{"compound": "Sr2YF7", "space_group": "P2_1/c", "method": "ML-DFT (r2SCAN)", "electronic permittivity": 2.3}
{"compound": "Ca2RhF7", "space_group": "P21/c", "method": "ML-DFT (r2SCAN)", "electron effective mass [m_e]": 9}
{"compound": "PtAuBi6", "space_group": "R-3", "method": "ML-r²SCAN+rVV10", "shear modulus [GPa]": 15}
{"compound": "PdZrF8", "space_group": "P-1", "system": "(010) surface, from the bulk band edges", "method": "ML-hybrid DFT (HSE06)", "ionization potential [eV]": 11.1}